Machine-learning estimates, not calculations

According to ML-HSE06, the Ni_Hf-Hf_i pair in baddeleyite-type HfO2 has a binding energy of the -2 complex of 2.24 eV.